Machine-learning estimates, not calculations

According to ML-predicted HSE06, a B monovacancy paired with Mo incorporated on the B sublattice in BN in F-43m has an association energy (neutral defects, isolated defects minus complex) of 5.63 eV.
At the ML-predicted HSE06 level, Sb incorporated on the Si sublattice paired with C incorporated on the Si sublattice in α-quartz SiO2 shows an association energy (neutral defects, isolated defects minus complex) of 0.92 eV.